# Surrogate-model predictions

Ge3MgO15Th9Zn2 (space group P2_1) by ML-r2SCAN meta-GGA => shear modulus 61 GPa
CdHg2S3SeZn (space group Cm) by ML-r²SCAN+rVV10 => shear modulus 17.0 GPa
CuLi2Sb (space group P6_3/mmc) by ML-r2SCAN meta-GGA => shear modulus 33.8 GPa
ScRu6Si4 (space group P-6m2) by ML-r2SCAN meta-GGA => shear modulus 95 GPa
La3S4 (space group I-43d) by ML-r2SCAN meta-GGA => shear modulus 28.8 GPa
Cr3Fe10Ir3Pt12 (space group Pmmn) by ML-r2SCAN meta-GGA => shear modulus 97 GPa
Ge5InMnNi5Sc (space group Cmmm) by ML-r2SCAN meta-GGA => shear modulus 62 GPa
ZnHf3N2 (space group P63/mmc) by ML-r2SCAN meta-GGA => shear modulus 107 GPa
In3Mg2Sb3 (space group Pmmm) by ML-r2SCAN meta-GGA => shear modulus 11.0 GPa
BMn4Tb (space group P6/mmm) by ML-r2SCAN meta-GGA => shear modulus 76 GPa
AgScSe5Zn3 (space group C222_1) by ML-r²SCAN+rVV10 => shear modulus 18.0 GPa
IrMg3Y2 (space group Cm) by ML-r2SCAN meta-GGA => shear modulus 23.7 GPa
Al2O7Zn4 (space group P6_3/mmc) by ML-r²SCAN+rVV10 => shear modulus 52 GPa
AlGaIn2Te4 (space group I-4) by ML-r²SCAN+rVV10 => shear modulus 12.9 GPa
Bi6La2SSe8Si (space group Cm) by ML-r2SCAN meta-GGA => shear modulus 13.2 GPa
Al8Nb8TmYb3Zr4 (space group R3m) by ML-r2SCAN meta-GGA => shear modulus 55 GPa
AsAuMg (space group F-43m) by ML-r2SCAN meta-GGA => shear modulus 22.2 GPa
O2S2TeZn5 (space group I4cm) by ML-r²SCAN+rVV10 => shear modulus 31.2 GPa
GaNiO3PSr2 (space group P4/nmm) by ML-DFT (PBEsol) => shear modulus 60 GPa
Zn2HfGeO6 (space group R3) by ML-r2SCAN meta-GGA => shear modulus 85 GPa
GeRh2Zr (space group P4/nmm) by ML-DFT (PBEsol) => shear modulus 71 GPa
La10Si7Sn7 (space group I4mm) by ML-r2SCAN meta-GGA => shear modulus 34.3 GPa
Mo3Ti4 (space group R-3) by ML-r2SCAN meta-GGA => shear modulus 42.7 GPa
KMo2(NO2)F14 (space group P-1) by ML-r²SCAN+rVV10 => shear modulus 8.4 GPa